# A fitted model's guesses for known or invented materials

With ML-r²SCAN+rVV10, we obtain for CuInSiTe<sub>4</sub> (I-4) a phonon free energy at 600 K of -204 meV/atom.
Calculations on GaN<sub>2</sub>Nb<sub>3</sub> (P6<sub>3</sub>/mmc) with ML-r2SCAN yield a crystal binding energy relative to isolated atoms of 6.26 eV atom⁻¹.
With ML-r²SCAN+rVV10 shifted to the HSE06 gap, we obtain for C<sub>3</sub>H<sub>7</sub>ClFN (P2<sub>1</sub>/c) an Abbe number V<sub>d</sub> of 60.0.
Calculations on NiSn<sub>3</sub>Sr (Cmmm) with ML-r2SCAN yield a (ρλ)_max (worst transport axis) of 48.3 ×10⁻¹⁶ Ω m².